Surrogate-model predictions for materials that may not exist (not simulated directly).

1. Cu₄SrP₃HSeF₁₈ (R3m): ML-r2SCAN (remark: without LO-TO splitting) highest Γ-point phonon frequency 1515 cm⁻¹
2. La₂O₆S (C2/c), vanadium at the lanthanum position, growth conditions giving the lowest defect formation energy: ML-r2SCAN with HSE06 band edges (remark: further charges may be stable) formation energy with the Fermi level at midgap 2.04 eV
3. ZnO(0001̄)/Ta₂AlC interface: ML-r2SCAN specific interface energy γi -3.30 J m⁻²
4. (101̄) CuS surface (P2₁/c), from the bulk band edges: ML-HSE06 ionisation energy 5.96 eV
5. ScGe4Te4AsSe (P-1), neutral Te vacancy, Te-rich: ML-r2SCAN+rVV10 defect formation enthalpy ΔHf 1.70 eV
6. Na2BeS2 (Ibam): ML-r2SCAN electron effective mass 0.34 m_0
7. Pd2AuGa (P21/c): ML-r2SCAN+rVV10 estimated bandgap 0.00 eV
8. a-Mg₀.₆Si₀.₄O₀.₈₀₅N₀.₃₉₇: ML-r2SCAN (remark: a learned potential made the glass) energy of formation -2.27 eV atom⁻¹
9. bct In, Nb at infinite dilution: ML-r2SCAN heat of solution with respect to the pure elemental solute 1.20 eV
10. Ir₂Fe₂ZrSrO₈ (R3): ML-r2SCAN+rVV10 directionally averaged lattice thermal conductivity κl at 300 K for a monoisotopic composition (Peierls–Boltzmann equation, r2SCAN) 3.5 W/m·K
11. BAs(110)/TiN interface: ML-r2SCAN specific interface energy γi 2.14 J m⁻²
12. Zr₃PrF₁₅ (R3m): ML-r2SCAN hole effective mass mh* 21.5 m_0
13. film of hexagonal Hf(101̄0) on rhombohedral LiTaO₃(112̄0): ML-r2SCAN+rVV10 with HSE06 band edges (remark: this method failed a lab check) n-type SBH 0.61 eV
14. H₃Bi (Fmmm): ML-r2SCAN formation enthalpy 0.19 eV atom⁻¹
15. PbSnO3/AgNbO3 on NaSbO3(001): an ML model of a dielectric-dependent hybrid+SOC (remark: this method failed a lab check) valence-band offset (first layer minus the second layer) -0.34 eV
16. film of δ-Ni₂Si(001) on tetragonal KN₃(001): ML-r2SCAN+rVV10 with HSE06 band edges (remark: this method failed a lab check) n-type SBH 3.17 eV
17. In₀.₁₂₅Al₀.₈₇₅As₀.₀₆₂₅Sb₀.₉₃₇₅/In₀.₅Al₀.₅As₀.₆₂₅Sb₀.₃₇₅ interface, coherently strained to (110)-oriented InAs: ML-HSE06+SOC (remark: this method failed a lab check) conduction-band offset (second layer minus the first layer) -0.59 eV
18. a-(Al₂O₃)₀.₃₈(P₂O₅)₀.₂₇(B₂O₃)₀.₂₆(La₂O₃)₀.₀₉: ML-r2SCAN+rVV10 (remark: a learned potential made the glass) Young's modulus of elasticity 66 GPa
19. tetragonal La₂O₂Te(101)/trigonal Si₃N₄(101̄0) heterojunction: ML-r2SCAN+rVV10 with HSE06 band edges valence-band offset (film minus the substrate) 1.36 eV
20. Ir₂CoIn₆Zn₄Dy₂ (P6/mmm): ML-r2SCAN resistivity ρ at 300 K 34.3 micro-ohm cm
21. Fe(110) on Zr-ended CaZrO3(010) (orthorhombic perovskite structure): ML-r2SCAN+rVV10 with HSE06 band edges n-type SBH 2.04 eV
22. film of Zr₀.₆Al₀.₄O₁.₈ on 4H-SiC: ML-r2SCAN with hybrid band edges (remark: a learned potential made the glass; this method failed a lab check) conduction-band offset (insulator minus the semiconductor) 0.69 eV
23. In₀.₃₁₂₅Ga₀.₆₈₇₅As₀.₂₅Sb₀.₇₅/Mg₀.₁₈₇₅Cd₀.₈₁₂₅Se interface, coherently strained to (001)-oriented GaSb: ML-HSE06+SOC (remark: this method failed a lab check) conduction-band offset (second layer minus the first layer) -0.09 eV
24. ZrHf₂Li₃N₃O₃ (P1̄): ML-GW (G0W0 from r2SCAN) estimated bandgap 3.76 eV